Rough figures, taken from calculations and perturbed at random.

For the electron barrier from the lower sheet into the upper of a vertical SnSe₂/HfS₂ heterostructure of monolayers, approximate r2SCAN+rVV10 with HSE06 band edges yields about -0.45 eV.
For a vertical SnSe₂/ZrSe₂ heterostructure of monolayers, the electron barrier from the lower sheet into the upper expected from approximate r2SCAN+rVV10 with HSE06 band edges is about 0.19 eV.
Applied to a vertical ZrSSe/WSSe heterostructure of monolayers, approximate r2SCAN+rVV10 with HSE06 band edges gives the electron barrier from the lower sheet into the upper as about -1.61 eV.
Approximate r2SCAN+rVV10 with HSE06 band edges | a vertical MoSeTe/BiI₃ heterostructure of monolayers | electron barrier from the lower sheet into the upper | about 1.51 eV
Here the electron barrier from the lower sheet into the upper for a vertical PtTeSe/PdS₂ heterostructure of monolayers is given by approximate r2SCAN+rVV10 with HSE06 band edges as about -0.78 eV.
For the electron barrier from the lower sheet into the upper of a vertical HfNCl/TeO₂ heterostructure of monolayers, approximate r2SCAN+rVV10 with HSE06 band edges yields about -0.9 eV.
The value we adopt for the approximate r2SCAN+rVV10 with HSE06 band edges electron barrier from the lower sheet into the upper of a vertical ScOBr/HfS₂ heterostructure of monolayers is about 1.88 eV.
Based on approximate r2SCAN+rVV10 with HSE06 band edges, the electron barrier from the lower sheet into the upper for GaSe on PtO2 is estimated at 0.97 eV.
The entry for a vertical GeI₂/MoTe₂ heterostructure of monolayers records the approximate r2SCAN+rVV10 with HSE06 band edges electron barrier from the lower sheet into the upper as -0.06 eV.
According to approximate r2SCAN+rVV10 with HSE06 band edges, the electron barrier from the lower sheet into the upper for a vertical CdPSe₃/ZrNI heterostructure of monolayers equals 0.2 eV.
The approximate r2SCAN+rVV10 with HSE06 band edges functional places the electron barrier from the lower sheet into the upper for a vertical WSTe/GaSe heterostructure of monolayers at -0.5 eV.
Checked the approximate r2SCAN+rVV10 with HSE06 band edges electron barrier from the lower sheet into the upper for a vertical GaS/InSe heterostructure of monolayers and got 0.4 eV.
Our approximate r2SCAN+rVV10 with HSE06 band edges estimate of the electron barrier from the lower sheet into the upper for ZrSSe on Mo0.5W0.5Se2 is about -1.1 eV.
